Estimates, from a fitted model

# ML-estimated formation enthalpy [eV/atom]; ML-estimated bulk modulus [GPa]; ML-estimated polycrystalline Young's modulus [GPa]
N1 Na3 O3 Te1 = -1.27 35.7 47.0
Sc7Nb3W2O24 = -3.25 183 205
O7 S1 V2 Zn1 = -2.04 55 76
Pt5 Si1 = -0.32 255 188
Cs1 I5 Pb2 = -0.89 10.5 16.1
Br1 Ho1 Mo3 O10 = -2.29 61 69
Cr1 Ga1 Rh2 = -0.43 204 234
BiS0.66ISe0.34 = -0.39 23.6 30.4
Bi2 Ga1 Li1 Te5 = -0.41 30.1 39.5
GdCu0.25Co0.75O2.968 = -2.56 172 182
Lu1 O2 = -3.35 185 210
Co1 Mn9 = -0.08 111 186
Cs4EuI6 = -1.79 11.8 15.0
SrGeF6 = -3.33 30.1 47.9
Ga21 Ho4 Rb10 (C2/m) = -0.36 33.1 46.8
ordered C9I0.5Br9.5 = 0.16 11.2 14.4